Predictions of a model fitted to DFT for known or invented materials

We ran ML-r2SCAN+rVV10 with HSE06 band edges on a NbN(100) [Fm-3m]/GeSb2Te4(0001) [R-3m] Schottky contact (remark: this method failed a lab check) and found that its E_c − E_F at the interface is -0.29 eV.